ML estimates for real and hypothetical materials (not first-principles results).

When BaSrTa2Mo2O12 (Pbcn) is calculated with ML-DFT (r2SCAN), the electron band mass is 2.38 m0.